Values estimated by a neural network for real and hypothetical materials (not calculations).

According to ML-r2SCAN+rVV10 with HSE06 band edges, monolayer SnS on TiSe2 (remark: this method failed a lab check) has a Schottky barrier height for electrons of 1.88 eV.
According to ML-r2SCAN+rVV10 with HSE06 band edges, the TiC(100)–ML ZrSe₂ interface (remark: this method failed a lab check) has a Schottky barrier height for electrons of 0.25 eV.
According to ML-r2SCAN+rVV10 with HSE06 band edges, the Ag(100)–ML MoTe₂ interface (remark: this method failed a lab check) has a Schottky barrier height for electrons of 0.47 eV.
At the ML-r2SCAN+rVV10 with HSE06 band edges level, the Os(101̄0)–ML PbI₂ interface (remark: this method failed a lab check) shows a Schottky barrier height for electrons of 0.22 eV.
According to ML-r2SCAN+rVV10 with HSE06 band edges, the Ti(101̄1)–ML MoSSe (Se side down) interface (remark: this method failed a lab check) has a Schottky barrier height for electrons of 0.94 eV.
At the ML-r2SCAN+rVV10 with HSE06 band edges level, the CuZn(110)–ML TiS₃ interface (remark: this method failed a lab check) shows a Schottky barrier height for electrons of 0.18 eV.
According to ML-r2SCAN+rVV10 with HSE06 band edges, the VS₂–ML α-In₂Se₃ (tetrahedral In down) interface (remark: this method failed a lab check) has a Schottky barrier height for electrons of 1.28 eV.
According to ML-r2SCAN+rVV10 with HSE06 band edges, the Hf(0001)–ML GaTe interface (remark: this method failed a lab check) has a Schottky barrier height for electrons of 0.73 eV.